Predictions of a model fitted to DFT (not calculations):

Y<sub>2</sub>Te<sub>2</sub>O<sub>7</sub> (P2/c) was studied in ML-HSE, where its estimated band gap equals 3.77 eV.
non-crystalline AlLaBO<sub>x</sub>N<sub>y</sub> (Al:La:B = 86:9:5, O:N = 15:85) was studied in ML-r2SCAN+rVV10 (remark: a learned potential made the glass), where its formation energy equals -1.64 eV/atom.
Ca<sub>3</sub>CuCo<sub>6</sub>Ge<sub>4</sub> (I4/m) was studied in ML-r²SCAN, where its bulk modulus equals 85 GPa.
amorphous Fe59B27O14 (at.%, 2.383 g/cc) was studied in ML-r²SCAN (remark: a learned potential made the glass), where its static dielectric constant equals 13.4.
Within ML-r²SCAN, the BeCu/Si (111) metal-semiconductor junction, with segregated Cl is found to have an interface energy of 0.71 J/m².
amorphous B91Si5La4 oxide was studied in ML-r2SCAN with HSE06's shift (remark: a learned potential made the glass; this method failed a lab check), where its estimated Tauc gap equals 7.35 eV.
ZnAu2SnS4 (I-4) was studied in ML-HSE06+D3, where its estimated band gap equals 0.62 eV.
Within ML-r²SCAN, Ga<sub>2</sub>Ti<sub>2</sub>SnSi<sub>2</sub>O<sub>13</sub> (P312) is found to have an electronic permittivity of 3.91.
Within ML-r2SCAN+rVV10, hexagonal LaGa<sub>2</sub> (0001) with a hexagonal Mg (10-11) overlayer, lattice match 4 (remark: this method failed a lab check) is found to have a work of separation of 2.03 J/m².
the a-HfO<sub>2</sub>/crystalline V<sub>3</sub>Hf interface, with 7 O/nm² at the interface was studied in ML-r²SCAN (remark: a learned potential made the glass; this method failed a lab check), where its effective work function equals 3.63 eV.
Within ML-HSE, Sr<sub>5</sub>Nb<sub>2</sub>P<sub>2</sub>O<sub>15</sub> (P-42<sub>1</sub>m) (remark: without LO-TO splitting) is found to have a top optical phonon of 1097 cm⁻¹.
K2BeTe2 (Ibam) was studied in ML-r²SCAN, where its hole mass equals 1.30 m_e.
V<sub>4</sub>PtIn<sub>3</sub> (P-4m2) was studied in ML-GGA-PBEsol, where its energy of formation equals -0.06 eV per atom.
Zn(0001) on SrO(110) (rock salt structure) was studied in ML-r2SCAN+rVV10 (remark: this method failed a lab check), where its work of separation equals 1.34 J/m².
Within ML-r²SCAN, BiCu<sub>3</sub>S<sub>3</sub> (R-3) is found to have a hole mass of 1.00 m_e.
Within ML-r2SCAN+U, the (211) surface of K2NaMoF6 (Fm-3m) (from the bulk band edges) is found to have an ionization potential of 4.68 eV.
Within ML-r2SCAN+rVV10, CaPbSe<sub>2</sub> (R-3m) is found to have an estimated band gap of 1.82 eV.
Within ML-r2SCAN+rVV10, Nb3MoInB4 (Immm) is found to have a bulk modulus of 215 GPa.
In0.375Ga0.625As0.75P0.25/In0.0625Al0.9375As on InP(001) was studied in ML-HSE06 with spin–orbit coupling (remark: this method failed a lab check), where its electron barrier from the first layer into the second equals 0.53 eV.
non-crystalline Hf<sub>0.52</sub>Ti<sub>0.41</sub>Si<sub>0.07</sub>O<sub>2</sub> was studied in ML-r²SCAN (remark: a learned potential made the glass), where its static dielectric constant equals 20.7.
the Ti<sub>2</sub>AlN/AlN (10-10) metal-semiconductor junction was studied in ML-r2SCAN with HSE06 band edges (remark: this method failed a lab check), where its electron barrier equals 2.66 eV.
A S-on-Mg antisite defect (S<sub>Mg</sub>) in MgHfS<sub>3</sub> (C2/m) was studied in ML-r2SCAN with HSE06 band edges (remark: further charges may be stable), where its transition level above valence band (0/-1) equals 1.56 eV.
Within ML-r2SCAN+rVV10 with HSE06 band edges, an AuAl<sub>2</sub> (111) contact to WSe<sub>2</sub> monolayer (remark: this method failed a lab check) is found to have an electron barrier of 0.73 eV.
Rb2SeCl4 (Ibam) was studied in ML-r2SCAN+rVV10 (remark: without LO-TO splitting), where its top optical phonon equals 295 cm⁻¹.